{"formula": "copper indium sulfide (110) (I-42d) with a lithium phosphide (0001) (P6_3/mmc) overlayer", "xc": "ML-r2SCAN+rVV10 with HSE06 band edges", "valence-band offset (film minus the substrate) [eV]": 0.31}
{"formula": "amorphous Sc0.9Nb0.1O1.6 on GaN", "xc": "ML-r2SCAN with hybrid band edges", "remark": "a learned potential made the glass; this method failed a lab check", "ΔEc (insulator minus the semiconductor) [eV]": 1.50}
{"formula": "stack of two TlSiTe3 monolayers", "xc": "ML-r2SCAN+rVV10", "remark": "this method failed a lab check", "reversible work of separation per unit interface area [J/m2]": 0.307}
{"formula": "1L-arsenene in contact with platinum(110)", "xc": "ML-r2SCAN+rVV10 with HSE06 band edges", "remark": "this method failed a lab check", "Schottky barrier height for electrons [eV]": 0.88}
{"formula": "amorphous 68.4HfO2–19.7Al2O3–11.8La2O3 (mol%)", "xc": "ML-r2SCAN", "remark": "a learned potential made the glass", "dielectric constant κ (static)": 17.4}
{"formula": "gallium arsenide/InGaAs (In content 56.25%), pseudomorphic on InP(001)", "xc": "ML-HSE06 + SOC", "remark": "this method failed a lab check", "valence-band offset (first layer minus the second layer) [eV]": 0.15}
{"formula": "CaMgAgSb", "sg": "F-43m", "xc": "ML-r2SCAN, from the Fermi surface", "average plasma frequency ωp [eV]": 2.50}
{"formula": "LaPt2(100) (Fd-3m) on ScPd3(100) (Pm-3m)", "xc": "ML-r2SCAN+rVV10", "remark": "this method failed a lab check", "work of separation (WoS) [J/m2]": 3.35}
{"formula": "(10-1) Bi2Ca2S5 surface", "sg": "P-1", "xc": "ML-r2SCAN+rVV10", "ionisation energy [eV]": 5.13}
{"formula": "P3Sc3Ti", "sg": "Cmce", "xc": "ML-r2SCAN+rVV10", "E_f [eV per atom]": -1.46}
{"formula": "BiLa2Pd4Si3", "sg": "P-4m2", "xc": "ML-r2SCAN", "plasma energy ħω_p [eV]": 4.31}
{"formula": "film of NiW on a-HfO2", "xc": "ML-r2SCAN", "remark": "a learned potential made the glass", "work per unit area to separate the interface without relaxation [J/m2]": 2.43}
{"formula": "InGaAs (In content 68.75%)/AlInSb (Al content 56.25%), pseudomorphic on InP(001)", "xc": "ML-HSE06 + SOC", "remark": "this method failed a lab check", "valence-band offset (first layer minus the second layer) [eV]": -0.72}
{"formula": "a-Al0.9Ti0.1O1.55 on a 4H-SiC substrate", "xc": "ML-r2SCAN with hybrid band edges", "remark": "a learned potential made the glass; this method failed a lab check", "ΔEc (insulator minus the semiconductor) [eV]": 0.72}
{"formula": "O solute in Ir at 500 K", "xc": "ML-r2SCAN", "ΔG_seg at grain boundaries [eV]": -1.43}
{"formula": "InLa3O12Zr3", "sg": "P-1", "xc": "ML-r2SCAN", "shear modulus of elasticity [GPa]": 70}